Machine-learning estimates for possibly hypothetical materials.

Compound & Space group & Case & Theory & Remark & Result \\
\hline
C13H15BrNO5Re & P-1 & - & ML-r2SCAN+rVV10 & - & hole mass 18.7 m_e \\
La3FeO6 & Cmc21 & - & ML-DFT-r2SCAN & - & mean linear thermal expansion at 300 K 9.2 ppm/K \\
YAl3N4 & Cm & substitutional O on the N site, optimal growth conditions for forming the defect & ML-r2SCAN with HSE06 band edges & further charges may be stable & formation energy with Fermi level in mid gap -0.80 eV \\
LaRuLu2 & P2_1/m & - & ML-DFT-r2SCAN & - & shear modulus 24.6 GPa \\
Rh(001) coating on B-terminated W2B(001) (CuAl2 type) & - & - & ML-r2SCAN+rVV10 & this method failed a lab check & work of separation 5.34 J/m² \\
Ga5Si3Te13 (10-10) surface & P6_3/m & - & ML-DFT-r2SCAN & - & ionization potential 5.11 eV \\
Fd-3m ZnAl2O4(110) on P63/mmc WSe2(0001) & - & - & ML-r2SCAN+rVV10 with HSE06 band edges & - & valence offset (film less substrate) -3.02 eV \\
Ba11Sr4YO16 & I4/mmm & neutral vacancy on the Ba sublattice, Ba-rich limit & ML-DFT-r2SCAN & - & defect formation energy 0.99 eV \\
CrClF2 & R3m & - & ML-r2SCAN+rVV10 & - & energy of formation -2.51 eV per atom \\
Zr4VO8 (210) surface & C2 & - & ML-DFT-r2SCAN & - & work function 3.05 eV \\
Co2Ir4Ga3Sn & P-4m2 & - & ML-DFT-r2SCAN & - & plasma frequency 3.84 eV \\
Sc7Ta6Co4Ge2C3 (101) surface & I4/mmm & - & ML-DFT-r2SCAN & - & surface energy 2.10 J/m² \\
GdY3V4O16 & C222 & - & ML-DFT-r2SCAN & without LO-TO splitting & top optical phonon 913 cm⁻¹ \\
LaSnTe3 & P2_1/c & - & ML-HSE06 with spin-orbit coupling & - & predicted band gap 0.84 eV \\
amorphous Y0.8Al0.2O1.5 on GaN & - & - & ML-r2SCAN with hybrid band edges & a learned potential made the glass; this method failed a lab check & electron barrier 1.60 eV \\
Be2Si2GePb6O20 & P2_1 & - & ML-TASK & - & predicted band gap 1.34 eV \\
YScCr2B8 & P2/m & - & ML-DFT-r2SCAN & - & energy of formation -0.68 eV per atom \\
Na12Mg2W3O17 & P-1 & - & ML-DFT-HSE06 & - & predicted band gap 4.70 eV \\
YZnGa (0001) surface & P6_3/mmc & - & ML-DFT-r2SCAN & - & work function 2.35 eV \\
PdMoO2 & R-3m & neutral Mo vacancy, Mo-rich & ML-r2SCAN+U & - & defect formation energy 2.70 eV \\
Pt2Sb & P6_3/mmc & - & ML-DFT-r2SCAN & - & shear modulus 38.8 GPa \\
NbZn3 & I4/mmm & Zn–Nb exchange defect, charge: 0 & ML-DFT-r2SCAN & - & energy to exchange two nearby atoms 2.21 eV \\
Pm-3m Ca3PN(100) on I-42d CuAlS2(101) & - & - & ML-r2SCAN+rVV10 & this method failed a lab check & work of separation 1.63 J/m² \\
bilayer TiTeSe4 & - & - & ML-r2SCAN+rVV10 & this method failed a lab check & work of separation 0.293 J/m² \\
amorphous InTeSe (atomic ratio In:Te:Se = 35:14:51) & - & - & ML-r2SCAN+rVV10 & a learned potential made the glass & Young's modulus 30.7 GPa \\
Cu(001) on ScPO4(100) (zircon structure) & - & - & ML-r2SCAN+rVV10 & this method failed a lab check & work of separation 0.70 J/m² \\
Pr(HF)(AlF4)2F & P2_1/m & - & ML-DFT-r2SCAN & - & static permittivity 6.6 \\
amorphous Ge25.9Pb11.1O63 & - & - & ML-r2SCAN with HSE06's shift & a learned potential made the glass; this method failed a lab check & predicted Tauc gap 4.05 eV \\
CsPo2Br & Cm & - & ML-r2SCAN+rVV10 & - & predicted band gap 0.55 eV \\
Th2RhGa2 & Cmcm & (170) surface & ML-DFT-PBEsol & - & work function 3.51 eV \\
Nb3S4 (10-10) surface & P6_3/m & - & ML-BEEF-vdW, on RPBE's structures & - & adsorption energy of CO by BEEF-vdW -2.20 eV \\
amorphous Zn16.9Ga15.6In10.8O56.6 & - & - & ML-r2SCAN+rVV10 & a learned potential made the glass & formation energy -1.78 eV/atom \\